Within ML-DFT-PBEsol, orthorhombic MgUGa10Co2 (space group #38) is found to have a K0 of 99 GPa.
trigonal Ni2ZnGa2 (space group #164) was studied in ML-DFT (r2SCAN), where its plasma frequency ωp equals 6.11 eV.
the InP/AlxGa1−xAs (x = 0.5) heterojunction (substrate: GaAs(001)) was studied in ML-HSE06 + spin-orbit coupling (remark: this method failed a lab check), where its ΔEc (Al0.5Ga0.5As relative to InP) equals 0.56 eV.
Within ML-r2SCAN+rVV10 with HSE06 band edges, a strontium-for-silver substitution (Sr_Ag) in orthorhombic Ag3NbSe2S2 (space group #35) (remark: further charges may be stable) is found to have an E(1+/0) - E_VBM of 1.49 eV.
Within ML-DFT (r2SCAN), tetragonal Mg2CdZnS4 (space group #121) is found to have a high-frequency dielectric constant of 4.53.
monoclinic Ir2GeSi (space group #11) was studied in ML-DFT (r2SCAN), where its estimated E_gap equals 0.00 eV.
Within ML-r2SCAN+rVV10 with HSE06 band edges, Ir(001) on BaWO4(001) is found to have a Schottky barrier to the conduction band of 2.52 eV.
Within ML-DFT (r2SCAN), tetragonal Ta5W4Mn (space group #141) is found to have a K0 of 243 GPa.
Within ML-DFT (r2SCAN), BaSr3Mg7Zn9Sn2 (space group P3m1) is found to have a plasma frequency ωp of 3.23 eV.
Within ML-r2SCAN+rVV10, a bilayer of Ti2BiTe2 (remark: this method failed a lab check) is found to have an interfacial work of separation of 0.376 J/m².
A manganese-for-indium substitution (Mn_In) in triclinic MgBe3In6S13 (space group #2) was studied in ML-r2SCAN with HSE06 band edges (remark: further charges may be stable), where its E(1+/0) - E_VBM equals 0.62 eV.
Within ML-DFT (r2SCAN), the interface between In3Ru and amorphous ZrO2, with 4.5 O/nm² at the interface (remark: a learned potential made the glass) is found to have an unrelaxed W_sep of 2.16 J/m².
Within ML-r2SCAN+rVV10, 1L h-BN supported on Bi(01-12) is found to have an unrelaxed work of adhesion of 0.27 J/m².
β-In0.5Ga1.5O3/β-Al0.25In0.25Ga1.5O3 on β-AlGaO3(010) was studied in an ML model of a dielectric-dependent hybrid + spin-orbit coupling (remark: this method failed a lab check), where its ΔEc (β-Al0.25In0.25Ga1.5O3 relative to β-In0.5Ga1.5O3) equals 0.55 eV.
Within ML-PBE0, rhombohedral Mg8Sc15NbS32 (space group #166) is found to have an estimated E_gap of 1.93 eV.
Bi2Al4O9(001) with a V(110) overlayer was studied in ML-r2SCAN+rVV10 with HSE06 band edges (remark: this method failed a lab check), where its Schottky barrier to the conduction band equals 1.06 eV.
Within an ML model of a dielectric-dependent hybrid + spin-orbit coupling, the SrSnO3/PbZrxGe1−xO3 (x = 0.25) heterojunction (substrate: LSAT(001)) (remark: this method failed a lab check) is found to have a ΔEc (PbZr0.25Ge0.75O3 relative to SrSnO3) of -0.12 eV.
the β-(InxGa1−x)2O3 (x = 0.25)/β-Al1.25In0.5Ga0.25O3 heterojunction (substrate: β-Al0.25Ga1.75O3(010)) was studied in an ML model of a dielectric-dependent hybrid + spin-orbit coupling (remark: this method failed a lab check), where its ΔEv (β-In0.5Ga1.5O3 relative to β-Al1.25In0.5Ga0.25O3) equals 0.19 eV.
the ZnxMg1−xTe (x = 0.8125)/HgxCd1−xSe (x = 0.5) heterojunction (substrate: InP(001)) was studied in ML-HSE06 + spin-orbit coupling (remark: this method failed a lab check), where its ΔEv (Zn0.8125Mg0.1875Te relative to Hg0.5Cd0.5Se) equals 0.44 eV.
Within ML-r2SCAN+rVV10 with HSE06 band edges, 1L MoSSe (Se side down) supported on In(001) (remark: this method failed a lab check) is found to have a Schottky barrier to the conduction band of 0.67 eV.
Within ML-r2SCAN+rVV10 with HSE06 band edges, Fm-3m Ag(110) on R-3m RbNdSe2(0001) (remark: this method failed a lab check; 4f levels left out) is found to have a Schottky barrier to the conduction band of 2.46 eV.
Within ML-DFT (r2SCAN), orthorhombic Ba5Hf2 (space group #72) is found to have a shear modulus of 7.8 GPa.
triclinic KVH2Cl8 (space group #2) was studied in ML-DFT (r2SCAN), where its shear modulus equals 4.71 GPa.
Within ML-r2SCAN+rVV10, Co(0001) on TiB(101) (remark: this method failed a lab check) is found to have an ideal work of separation (W_sep) of 4.22 J/m².
Within ML-r2SCAN+rVV10, BaSnO3(100)/Ta(110) (remark: this method failed a lab check) is found to have a separation work of 3.60 J/m².
The (100) surface plane of cubic LaNi2 (space group #227) was studied in an ML model of the study of adsorption in HSE06 (starting from r2SCAN's structures), where its adsorption energy E_ads of H at the HSE06 level equals -0.88 eV.
Si on Al's site in AgAlGe2O6 (space group C2/c) was studied in ML-r2SCAN with HSE06 band edges (remark: further charges may be stable), where its E(1+/0) - E_VBM equals 3.12 eV.
melt-quenched amorphous As27Zn66Se7 was studied in ML-r2SCAN+rVV10 (remark: a learned potential made the glass), where its E_form equals -0.07 eV/atom.
monoclinic Na2SnSiO4(CO3) (space group #11) was studied in ML-hybrid DFT (HSE06), where its high-frequency dielectric constant equals 2.54.
Within ML-r2SCAN+rVV10, monolayer PtTe2 on Au(100) is found to have an unrelaxed work of adhesion of 1.06 J/m².
Within ML-DFT (r2SCAN), melt-quenched amorphous As23Se43S27Sr7 (remark: a learned potential made the glass) is found to have a total dielectric constant (electronic + ionic) of 10.3.
orthorhombic Rb3ThTiTlF12 (space group #74) was studied in ML-r2SCAN, quasi-harmonic to first order, where its average linear CTE at 300 K (r2SCAN) equals 24.7 ×10⁻⁶ K⁻¹.